Machine-learning estimates, not calculations

Compound, Functional, Remark, Work of separation [J m⁻²]
Pm-3m TiRu(100)/F-43m GaAs(110) interface, surrogate r2SCAN+rVV10, this method failed a lab check: work of separation, 2.86
Pnnm Pd2B(010)/Pmmn Cu3Ge(100) interface, surrogate r2SCAN+rVV10, -, 2.45
P-3m1 PdTe2(0001)/Pbcn Mo2C(010) interface, surrogate r2SCAN+rVV10, -, 2.42
Sc(0001) on WSi2(110) (molybdenum disilicide structure), surrogate r2SCAN+rVV10, "this method has passed no lab check, and failed one on pairs that react", 3.73